Estimates for ideal, clean interfaces

Q: What does surrogate r2SCAN+rVV10 give for a fcc Ag(100)/cubic Lu2O3(110) stack (remark: this method failed a lab check: work of separation)?
A: The work of separation is 0.96 J/m².

Q: What does surrogate r2SCAN+rVV10 give for I4/mmm Pa(110) on Fm-3m Al(111)?
A: The work of separation is 2.69 J/m².

Q: What does surrogate r2SCAN+rVV10 give for P42/mnm V8N(100) on P63/mmc Ta2GaC(0001)?
A: The work of separation is 5.72 J/m².

Q: What does surrogate r2SCAN+rVV10 give for a fcc Al(110)/orthorhombic Cr3C2(001) stack?
A: The work of separation is 3.36 J/m².

Task: estimate the surrogate r2SCAN+rVV10 result for a cubic CoSi(110)/L12 NbIr3(110) stack.
Answer: work of separation 4.7 J/m²

Q: What does surrogate r2SCAN+rVV10 give for an orthorhombic MgB4(100)/hexagonal CdSe(10-10) stack?
A: The work of separation is 0.96 J/m².

Task: estimate the surrogate r2SCAN+rVV10 result for Pm-3m CoGa(110) on P63/mmc MoS2(0001) (remark: this method failed a lab check: work of separation).
Answer: work of separation 0.73 J/m²

Q: What does surrogate r2SCAN+rVV10 give for TiN(001)/polar orthorhombic hafnia-type ZrO2(110) (remark: this method failed a lab check: a work of adhesion's change between two substrates)?
A: The work of separation is 1.32 J/m².